compound  space group  system  theory  result
Th5OsPt4  I4/m  Os and Pt on each other's sites, charge: 0  ML-r²SCAN  energy required to interchange two atoms on nearby lattice sites 0.08 eV
BaC$_3$La$_2$Mn  P4/mmm, #123  -  ML-GGA-PBEsol  ΔH$_f$ -0.07 eV/atom